Estimates for ideal, clean interfaces

Compound; Functional; Work of separation per unit area [J/m2]
zinc(0001) on MgAu(100); ML-r2SCAN+rVV10; 1.79